Machine-learning estimates for real and hypothetical materials.

ML-r2SCAN+rVV10 with HSE06 band edges predicts that TaC(100) (Fm-3m) deposited on MgV2O6(001) (C2/m) (remark: this method failed a lab check) has a Schottky barrier height for holes of 3.5 eV.
ML-r2SCAN+rVV10 with HSE06 band edges gives TiC(100) (Fm-3m) deposited on BeO(11-20) (P6_3mc) (remark: this method failed a lab check) a Schottky barrier height for holes of 4.1 eV.
ML-r2SCAN+rVV10 with HSE06 band edges gives Fm-3m Pt(111) on I41/amd CaCrO4(100) (remark: this method failed a lab check) a Schottky barrier height for holes of 3.2 eV.
ML-r2SCAN+rVV10 with HSE06 band edges predicts that Ru2Si(100) (Pnma) deposited on HfSiO4(100) (I4_1/amd) (remark: this method failed a lab check) has a Schottky barrier height for holes of 4.6 eV.
ML-r2SCAN+rVV10 with HSE06 band edges gives Fd-3m TiW(100) [bcc (100)] on Fm-3m ZrO2(110) (remark: this method failed a lab check) a Schottky barrier height for holes of 4.2 eV.
ML-r2SCAN+rVV10 with HSE06 band edges predicts that Mo2GaC(0001) (P6_3/mmc) deposited on Sr2TiO4(110) (I4/mmm) (remark: this method failed a lab check) has a Schottky barrier height for holes of 3.5 eV.
ML-r2SCAN+rVV10 with HSE06 band edges gives Ca(111) (Fm-3m) deposited on GaPO4(10-12) (P3_121), lattice match 2 (remark: this method failed a lab check) a Schottky barrier height for holes of 5.6 eV.
ML-r2SCAN+rVV10 with HSE06 band edges gives YB6(111) (Pm-3m) deposited on Si3Ge(112) (P-4m2) [diamond structure (110)] (remark: this method failed a lab check) a Schottky barrier height for holes of 0.4 eV.
ML-r2SCAN+rVV10 with HSE06 band edges predicts that Pm-3n W(110) on P-4m2 InGaSb2(100) [zincblende (110)] (remark: this method failed a lab check) has a Schottky barrier height for holes of 0.1 eV.
ML-r2SCAN+rVV10 with HSE06 band edges gives CuAl2(101) (I4/mcm) deposited on HfPdSn(100) (F-43m) (remark: this method failed a lab check) a Schottky barrier height for holes of 0.4 eV.
ML-r2SCAN+rVV10 with HSE06 band edges predicts that TiW(111) (Fd-3m) [bcc (111)] deposited on MgB7(010) (Imma) (remark: this method failed a lab check) has a Schottky barrier height for holes of 1.4 eV.
ML-r2SCAN+rVV10 with HSE06 band edges gives ZrC(100) (Fm-3m) deposited on FeGa3(001) (P4_2/mnm) (remark: this method failed a lab check) a Schottky barrier height for holes of 0.5 eV.
ML-r2SCAN+rVV10 with HSE06 band edges gives TmAu(100) (Pm-3m) deposited on CaCd2As2(0001) (P-3m1) (remark: this method failed a lab check; 4f levels left out) a Schottky barrier height for holes of 0.6 eV.
ML-r2SCAN+rVV10 with HSE06 band edges predicts that Sn(110) (I4_1/amd) deposited on MgPSe3(0001) (R-3) (remark: this method failed a lab check) has a Schottky barrier height for holes of 2.0 eV.
ML-r2SCAN+rVV10 with HSE06 band edges gives Pm-3n Nb3Ge(100) on Fd-3m La2Hf2O7(110) (remark: this method failed a lab check) a Schottky barrier height for holes of 4.1 eV.
ML-r2SCAN+rVV10 with HSE06 band edges predicts that P-3m1 Sc2C(0001) on Fm-3m Li3Sb(110), fit 2 (remark: this method failed a lab check) has a Schottky barrier height for holes of 0.9 eV.